Surrogate-model predictions

{"formula": "I4/mmm In(101) on P4/mmm Ba2Nb5O9(001)", "xc": "ML-predicted r²SCAN+rVV10", "separation work [J/m2]": 0.96}
{"formula": "hexagonal TaB2 (10-11) on top of rhombohedral Ga2O3 (0001)", "xc": "ML-predicted r²SCAN+rVV10", "remark": "this method failed a lab check: work of separation", "separation work [J/m2]": 1.31}
{"formula": "cubic NdSb (100) on top of cubic Al (111)", "xc": "ML-predicted r²SCAN+rVV10", "separation work [J/m2]": 1.14}
{"formula": "cubic Ba3SnO (110) on top of hexagonal MgB2 (10-11)", "xc": "ML-predicted r²SCAN+rVV10", "separation work [J/m2]": 0.92}
{"formula": "cubic Pt (111) on top of rhombohedral Ba3As2O8 (0001)", "xc": "ML-predicted r²SCAN+rVV10", "remark": "this method failed a lab check: work of separation", "separation work [J/m2]": 0.6}
{"formula": "Ba (110) on top of lithium niobate-type LiTaO3 (10−10)", "xc": "ML-predicted r²SCAN+rVV10", "remark": "this method failed a lab check: a work of adhesion's change between two substrates", "ideal work of separation (W_sep) [J/m2]": 1.23}
{"formula": "trigonal AlAsO4 (0001) on top of cubic SrCl2 (111)", "xc": "ML-predicted r²SCAN+rVV10", "separation work [J/m2]": 0.99}
{"formula": "tetragonal TiAl (110) on top of orthorhombic SrZrO3 (101)", "xc": "ML-predicted r²SCAN+rVV10", "remark": "this method failed a lab check: work of separation", "separation work [J/m2]": 2.02}
{"formula": "orthorhombic Ru5Si3 (100) on top of tetragonal Ag2BaGeS4 (110)", "xc": "ML-predicted r²SCAN+rVV10", "remark": "this method failed a lab check: work of separation", "separation work [J/m2]": 2.04}
{"formula": "tetragonal CrO2 (110) on top of hexagonal Zn (0001)", "xc": "ML-predicted r²SCAN+rVV10", "separation work [J/m2]": 1.48}
{"formula": "monoclinic HfS3 (001) on top of orthorhombic SnS (100)", "xc": "ML-predicted r²SCAN+rVV10", "separation work [J/m2]": 0.34}
{"formula": "Im-3m Fe(110) on P63/mmc SrAgP(10-12)", "xc": "ML-predicted r²SCAN+rVV10", "remark": "this method failed a lab check: work of separation", "separation work [J/m2]": 2.13}
{"formula": "orthorhombic ScGe (001) on top of trigonal AgScSe2 (10-10)", "xc": "ML-predicted r²SCAN+rVV10", "remark": "this method failed a lab check: work of separation", "separation work [J/m2]": 1.24}
{"formula": "trigonal Ti2O (01-11) on top of tetragonal NbP (101)", "xc": "ML-predicted r²SCAN+rVV10", "separation work [J/m2]": 3.09}
{"formula": "cubic AuZn (111) on top of cubic HoTl (100)", "xc": "ML-predicted r²SCAN+rVV10", "separation work [J/m2]": 3.11}
{"formula": "orthorhombic IrSi (011) on top of hexagonal Mg (0001)", "xc": "ML-predicted r²SCAN+rVV10", "separation work [J/m2]": 2.39}
{"formula": "tetragonal Hf2Ge (112) on top of rhombohedral B6As (01-12)", "xc": "ML-predicted r²SCAN+rVV10", "remark": "this method failed a lab check: work of separation", "separation work [J/m2]": 3.6}
{"formula": "I41/amd HfSiO4(101) on F-43m AgI(110)", "xc": "ML-predicted r²SCAN+rVV10", "separation work [J/m2]": 0.57}
{"formula": "P21/c Pd7Se2(10-1) on I41/a CaMoO4(001)", "xc": "ML-predicted r²SCAN+rVV10", "remark": "this method failed a lab check: work of separation", "separation work [J/m2]": 0.73}
{"formula": "cubic CuAu3 (100) on top of hexagonal Ru (10-10)", "xc": "ML-predicted r²SCAN+rVV10", "separation work [J/m2]": 3.89}
{"formula": "Cu (111) on top of TiSi2 (001) (C54 type)", "xc": "ML-predicted r²SCAN+rVV10", "remark": "this method has passed no lab check, and failed one on pairs that react", "ideal work of separation (W_sep) [J/m2]": 3.1}
{"formula": "hexagonal YGa2 (0001) on top of cubic SrS (100)", "xc": "ML-predicted r²SCAN+rVV10", "remark": "this method failed a lab check: work of separation", "separation work [J/m2]": 0.75}
{"formula": "cubic TaN (100) on top of cubic ScNi2 (100)", "xc": "ML-predicted r²SCAN+rVV10", "separation work [J/m2]": 2.42}
{"formula": "cubic ScNi2 (100) on top of SnSe (010) (Cmcm)", "xc": "ML-predicted r²SCAN+rVV10", "remark": "this method failed a lab check: work of separation", "separation work [J/m2]": 1.91}
{"formula": "monoclinic BiVO4 (010) on top of rhombohedral Cr2O3 (01-12)", "xc": "ML-predicted r²SCAN+rVV10", "separation work [J/m2]": 1.78}
{"formula": "hexagonal CdSe (11-20) on top of cubic Cs2SnCl6 (100)", "xc": "ML-predicted r²SCAN+rVV10", "separation work [J/m2]": 0.2}
{"formula": "cubic Cs2SnCl6 (111) on top of trigonal CaMg2N2 (0001)", "xc": "ML-predicted r²SCAN+rVV10", "separation work [J/m2]": 0.55}
{"formula": "trigonal V6C5 (0001) on top of rhombohedral Bi4Te3 (10-14)", "xc": "ML-predicted r²SCAN+rVV10", "remark": "this method failed a lab check: work of separation", "separation work [J/m2]": 1.78}
{"formula": "hexagonal Nb2GaC (0001) on top of cubic PaAs (100)", "xc": "ML-predicted r²SCAN+rVV10", "separation work [J/m2]": 3.35}
{"formula": "hexagonal Y5Ge3 (0001) on top of cubic Cs (111)", "xc": "ML-predicted r²SCAN+rVV10", "separation work [J/m2]": 0.68}
{"formula": "rhombohedral Ti5Al2C3 (0001) on top of rhombohedral KPrO2 (10-14)", "xc": "ML-predicted r²SCAN+rVV10", "remark": "this method failed a lab check: work of separation", "separation work [J/m2]": 0.93}
{"formula": "tetragonal Ni3P (101) on top of tetragonal IrO2 (100)", "xc": "ML-predicted r²SCAN+rVV10", "separation work [J/m2]": 2.55}